ML estimates for materials that may not exist (not first-principles results)

When O8H8P4In in R3 is calculated with ML-r²SCAN+rVV10 shifted to the HSE06 gap, the direct absorption at 589 nm is 0.0 per μm.

When the KY(SeO3)Cl2(010) surface in P-1 is calculated with ML-DFT (r2SCAN), the predicted gap at face is 4.99 eV.